ML estimates for real and hypothetical materials:

Calculations on Ca3CrO6 [Cmc2_1] with ML-r²SCAN (remark: without LO-TO splitting) yield a highest optical phonon frequency at Γ of 932 cm⁻¹.